PbSn2Y8 in C2/m, No. 12 was studied in ML-r²SCAN, where its E_form equals -0.47 eV/atom.